Estimates only: a machine-learned model predicted what each named method would give, and no value below is a calculation or measurement. Some random noise has been added.

If you need the complex binding energy (sum of the two neutral formation energies minus that of the neutral pair) for a substitutional Sb atom next to Mn at a site normally held by Si in silicon, ML-predicted HSE06 gives 1.7 eV.
Turning to the Li_i defect held at a complex of one vacancy and three In on adjoining lattice sites in germanium, the ML-predicted HSE06 capture energy (drop in energy on adding one neutral interstitial to the neutral cluster) amounts to 0.76 eV.
We consider the complex formed when interstitial vanadium joins a vacancy decorated with two S on adjacent substitutional sites in silicon, for which the ML-predicted HSE06 attachment energy (one extra neutral interstitial joining a neutral cluster, positive if bound) is 2.03 eV.
The interstitial trapping energy (energy before capture minus energy after, neutral charge states throughout) for one C atom in an interstitial position added to the vacancy-dopant cluster B2V in Ge (Fd-3m), according to ML-predicted HSE06, is about 4.23 eV.
